Machine-learning estimates, not calculations

Crystal & Method & Remark & Work of separation [J/m²] \\
\hline
HoRh (100) (Pm-3m)/CrB (111) (Cmcm) junction & surrogate r²SCAN+rVV10 & - & 4.16 \\
V3Si (110) (Pm-3n)/NbTe4 (110) (P4/mcc) junction & surrogate r²SCAN+rVV10 & - & 3.55 \\
Ta2GaC (0001) (P63/mmc)/GdTaO4 (001) (P2/c) junction & surrogate r²SCAN+rVV10 & this method failed a lab check: work of separation & 2.1 \\
MnGa (001) (P4/mmm)/LaCuOSe (101) (P4/nmm) junction & surrogate r²SCAN+rVV10 & this method failed a lab check: work of separation & 1.75 \\
Cmcm TaB(010) on P42/n Nb3Si(100) & surrogate r²SCAN+rVV10 & - & 4.81 \\
YB12 (111) (Fm-3m)/YAlO3 (110) (Pnma) junction & surrogate r²SCAN+rVV10 & this method failed a lab check: work of separation & 1.52 \\
WB (001) (I41/amd)/Ag2MoO4 (110) (Fd-3m) junction & surrogate r²SCAN+rVV10 & this method failed a lab check: work of separation & 1.92 \\
NiSi2 (111) (Fm-3m)/Ti5Si3 (0001) (P63/mcm) junction & surrogate r²SCAN+rVV10 & - & 3.19 \\
Al3Sc(111) on CoSi2(111) (fluorite structure) & surrogate r²SCAN+rVV10 & this method has passed no lab check, and failed one on pairs that react & 2.7 \\
PtSi (011) (Pnma)/Be (10-10) (P63/mmc) junction & surrogate r²SCAN+rVV10 & - & 2.63 \\
InF3 (01-12) (R-3c)/AlGa3N4 (010) (Cm) [wurtzite (11-20)] junction & surrogate r²SCAN+rVV10 & - & 2.21 \\
Pnnm OsP2(010) on Fm-3m NaBr(100) & surrogate r²SCAN+rVV10 & - & 0.27 \\
SrO (100) (Fm-3m)/SrCl2 (111) (Fm-3m) junction & surrogate r²SCAN+rVV10 & - & 0.26 \\
DyH2 (110) (Fm-3m)/ZnTe (110) (F-43m) junction & surrogate r²SCAN+rVV10 & this method failed a lab check: work of separation & 0.96 \\
Hf (0001)/Si3N4 (10−10) (α-silicon nitride type) & surrogate r²SCAN+rVV10 & this method failed its lab check & 3.46 \\
Be (0001)/tungsten carbide-type MoC (10−10) & surrogate r²SCAN+rVV10 & this method has passed no lab check, and failed one on pairs that react & 4.48 \\